Estimates, from a fitted model

# ML-estimated maximum zone-centre phonon frequency [cm⁻¹]; ML-estimated bulk modulus [GPa]
P2Pd3O8 | 1118, 42
O3AsN | 1399, 25
niobium tantalum carbide Nb5TaC6 | 624, 310
KCO | 1829, 31
AgSn5Sb3 | 129, 50
Ba2AlFeO5 | 822, 100
cesium cobalt bismuth sulfide CsCoBi2S4 | 346, 31
dysprosium indium boride Dy3InB | 381, 68
Sr3Ga2P4 | 349, 53
Rb3La3Lu3AlO12 | 700, 100
Rb6SBr4O3 | 770, 16
HgGe4TeN4 | 828, 64
titanium tin nitride Ti3SnN | 575, 150
HgP0.08I0.92 | 259, 19
DySbTe3 | 171, 37
NaBr0.53Cl0.47 | 174, 23